Calculated results with some random noise added

Formula & Case & Method & Remark & Result \\
\hline
quartz-type GeO2 & F substituting for O beside Al replacing a Ge atom & approximate HSE06 & Al_Ge–F_O(-2) is lower with its parts further apart & transition level below conduction band (0/-2) 0.36 eV \\
bixbyite Sc2O3 & single Sc vacancy paired with substitutional N on the O site at nearest-neighbour distance & approximate HSE06 & - & +1/0 level below the conduction band minimum 2.73 eV \\
4H-SiC & P on the Si site paired with P replacing a Si atom & approximate HSE06 & - & CBM-referenced depth of ε(+1/0) -0.11 eV \\
m-HfO2 & Sc_Hf substitution paired with an Y_Hf substitution & approximate HSE06 & the host may rearrange around Sc_Hf–Y_Hf(+2); the host may rearrange around Sc_Hf–Y_Hf(+1) & +2/+1 level below the conduction band minimum 5.38 eV \\